Surrogate-model predictions for materials that may not exist (not calculations)

| Crystal | Theory | Remark | Interfacial work of separation [J/m^2] |
|---|---|---|---|
| silver(001) in contact with yttrium orthoaluminate (001) (orthorhombic perovskite structure) | ML-r²SCAN+rVV10 | this method failed a lab check | 0.90 |
| yttrium(0001) in contact with Ti-terminated lead titanate (100) (tetragonal perovskite structure) | ML-r²SCAN+rVV10 | this method failed a lab check | 2.99 |
| zinc(0001) in contact with Al-terminated Nb₂AlC(0001) (211 MAX structure) | ML-r²SCAN+rVV10 | this method failed a lab check | 2.03 |
| Bi(0001) on RuSi(110) (caesium chloride structure) | ML-r²SCAN+rVV10 | this method failed a lab check | 1.04 |
| lanthanum(001) in contact with lanthanum indate (100) (orthorhombic perovskite structure) | ML-r²SCAN+rVV10 | this method failed a lab check | 2.92 |
| aluminum(111) in contact with scandium oxide (110) (bixbyite structure) | ML-r²SCAN+rVV10 | this method failed a lab check | 1.09 |
| ruthenium aluminide (110) in contact with zinc metatitanate (101̄4) (ilmenite structure) | ML-r²SCAN+rVV10 | this method failed a lab check | 1.56 |
| rhenium(0001) in contact with SrO-terminated strontium titanate (001) (cubic perovskite structure) | ML-r²SCAN+rVV10 | this method failed a lab check | 0.92 |